Task: estimate the ML-r2SCAN with HSE06 band edges result for interstitial H in Zr3GeO8 (I-42m) (in the growth that favours it most) (remark: further charges may be stable).
Answer: formation energy in the +1 charge state with the Fermi level at the valence band maximum -1.73 eV

Q: What does ML-r2SCAN with HSE06 band edges give for an O self-interstitial (O_i) in KRbSiO3 (No. 39) (growth conditions most conducive to defect formation) (remark: further charges may be stable)?
A: The formation energy in the +1 charge state with the Fermi level at the valence band maximum is 1.35 eV.